formula & space group & case & theory & remark & result \\
\hline
Re3Ni2Ir & Pmma & (001) surface & ML-RPBE & - & ΔE_H (RPBE) -0.5 eV \\
P2RuZr & Cmcm, No. 63 & (100) slab & ML-DFT-r2SCAN & - & r2SCAN-calculated adsorption energy E_ads for OH -1.4 eV \\
Ru2Sc3Te4Ti9 & P-62m, No. 189 & - & ML-DFT-r2SCAN & - & shear modulus G 52 GPa \\
GaAs with an amorphous B0.8Y0.2O1.5 overlayer & - & - & ML-r2SCAN with hybrid band edges & a learned potential made the glass; this method failed a lab check & ΔEc (B0.8Y0.2O1.5 minus GaAs) 3.5 eV \\